Values estimated by a neural network for materials that may not exist (not simulated directly):

- K2CaMgP2 (Ibam, orthorhombic), Li atom occupying a Ca lattice site: ML-DD-RSH-CAM (remark: further charges may be stable) trap level Et − Ev (0/-1) 0.66 eV
- KMgF3 (Pm-3m), S on F's site: ML-r2SCAN with HSE06 band edges (remark: further charges may be stable) trap level Et − Ev (0/-1) 5.40 eV